Within ML-r²SCAN+rVV10, ζ-Ti4N3 is found to have a plasma frequency of 3.53 eV.